Estimates for ideal, clean interfaces

When Cmcm TaB(001) on Fm-3m Au(100) is calculated with ML-r2SCAN+rVV10, the interface separation energy is 3.38 J/m².